Surrogate-model predictions

Compound & Space group & System & Theory & Remark & Result \\
\hline
β-silicon carbide & - & P atom occupying a Si lattice site adjacent to a Cr atom occupying a C lattice site & estimated HSE06 & shallow levels aren't counted & charge-state transition level (+3/+2) referenced to the VBM 0.23 eV \\
ferroelectric orthorhombic hafnia & - & C interstitial adjacent to a Se atom occupying an O lattice site & ML-predicted HSE06 & shallow levels aren't counted & charge-state transition level (0/−2) referenced to the VBM 3.83 eV \\
diamond-cubic carbon & Fd3̄m & Y–vacancy pair moving on the C sublattice, -1 charge state & surrogate HSE06 & - & migration barrier 9.32 eV \\
monoclinic zirconium dioxide & - & C interstitial adjacent to a Si atom occupying a Zr lattice site & ML-HSE06 & shallow levels aren't counted & charge-state transition level (+1/0) referenced to the VBM 3.2 eV \\